Crystal	Symmetry	Case	Method	ΔE$_{f}$ [eV]
Hf$_{2}$TiC$_{3}$	P-3m1, No. 164	neutral C-site vacancy, C-rich	ML-DFT-r2SCAN	0.8
AgPd3Se4	P42/m	neutral Se vacancy, Se-rich	ML-DFT-r2SCAN	2.3
Y$_{4}$Mn$_{7}$Ge$_{6}$	Im-3m, No. 229	neutral Ge-site vacancy, Ge-rich	ML-DFT-r2SCAN	2.4
Ac$_{3}$BiO$_{6}$	R-3, No. 148	neutral O-site vacancy, O-rich	ML-DFT-r2SCAN	4.7